Machine-learned estimates follow: all values approximate what the named method would give, and none is a calculation or measurement. Some random noise has been added.

Here the pairing energy (neutral defects, isolated defects minus complex) for an yttrium–copper defect pair (Y_Ge–Cu_i) in zinc-blende Si0.5Ge0.5 (#216, ordered alloy) is given by ML-estimated HSE06 as 2.2 eV.
Q: What is the ML-estimated HSE06 binding energy of the complex (energy released on pairing) for neutral pair from neutral constituents for the Ga-Cu pair (Ga_Ge–Cu_Si) in zinc blende SiGe (ordered alloy)? A: 0.5 eV.
In the case of the complex formed by a molybdenum substitutional on gallium and a sodium substitutional on gallium in CuAu-I ordered In$_{0.5}$Ga$_{0.5}$As (long-range-ordered alloy), the pairing energy (> 0 is attractive) for neutral defects from ML-estimated HSE06 is 1.38 eV.
ML-estimated HSE06 binding energy (positive if they attract) (between neutral defects) for a vacancy of Si next to vanadium on Si's site in diamond cubic Si (Fd-3m): 3.0 eV.
Applied to the Hf interstitial next to B incorporated on the Ca sublattice in Ca1 F2 (Fm3̄m), ML-estimated HSE06 gives the binding energy (positive if they attract) (between neutral defects) as about 2.3 eV.
If you need the relaxed work of adhesion for Cd(0001) bonded to ReB₂(10-10) with an amount of sulfur equivalent to 0.92 ML in between (remark: not checked against measurements), ML-estimated r2SCAN gives 0.4 J/m^2.
For reference, the ML-estimated r2SCAN bulk-to-interface transfer energy (dopant energy at the best interface site minus that in the semiconductor) for an interface between Pt₃Ga (relaxed from COD 1523390) and Si(100) containing the carbon-on-Si substitution (remark: an idealized interface) is -0.66 eV.
Entry for Rh(001) deposited over 8.1e14 atoms/cm² of silicon on PdCoO₂(01-12) (remark: this method has passed no lab check, and failed one on pairs that react): ML-estimated r2SCAN+rVV10 work of separation (relaxed separated slabs minus the joined interface, per unit area, with the impurity on its preferred side) = about 2.81 J/m^2.
Property: work of separation (relaxed separated slabs minus the joined interface, per unit area, with the impurity on its preferred side); system: the interface between TiN(001) and TiO2-terminated SrTiO₃(001) containing 1.1e15 atoms/cm² of nitrogen (remark: not checked against measurements); ML-estimated r2SCAN value: 0.1 J/m^2.
Within ML-estimated r2SCAN, the film-substrate work of separation (including relaxation, with the impurity remaining on the surface where it is more stable) for an overlayer of Mo(110) on V-terminated V₃Si(001) with 13.8 atoms/nm² of fluorine at the buried interface (remark: not checked against measurements) comes to 0.8 J/m^2.
The binding energy (isolated defects minus complex) for neutral defects obtained with ML-estimated HSE06 for the As_Ge–P_Ge pair in diamond-cubic Ge (Fd-3m, No. 227) is 0.2 eV.
For the dopant-decorated vacancy SeV in elemental silicon after capturing the scandium interstitial, ML-estimated HSE06 gives the interstitial detachment energy (cost of moving the added interstitial far from the cluster, all species neutral) as 3.2 eV.
In ML-estimated r2SCAN, the relaxed interfacial work of separation associated with LaOBr(001) covered first with an amount of boron equivalent to 0.92 ML and then with Sn(100) (remark: not checked against measurements) is 0.2 J/m^2.
The ML-estimated r2SCAN value of the film-substrate work of separation (including relaxation, with the impurity remaining on the surface where it is more stable) for IrO₂(101) covered first with a sheet density of 3.1e14 silicon atoms per cm² and then with Rh(111) (remark: not checked against measurements) is about 1.9 J/m^2.
The entry for F on As's site next to Si on As's site in zinc-blende AlAs (F-43m) records the ML-estimated HSE06 pair binding energy (positive means attraction) for neutral defects as about 1.8 eV.
The value we adopt for the ML-estimated HSE06 binding energy (positive if they attract) (between neutral defects) of Bi on O's site next to interstitial Zr in cubic Sc2O3 (Ia-3) is 4.0 eV.
For the interface between RuAl(110) and YAlO₃(100) containing sulfur impurities at 5.3e14 cm⁻² (remark: not checked against measurements), we find the ML-estimated r2SCAN relaxed adhesion energy (work per area to split the interface, minimized over which surface keeps the impurity) to be 0.3 J/m^2.
For a system consisting of the complex formed when an interstitial aluminum atom joins the Te2V cluster in diamond-cubic germanium, the ML-estimated HSE06 interstitial trapping energy (energy before capture minus energy after, neutral charge states throughout) is 3.09 eV.
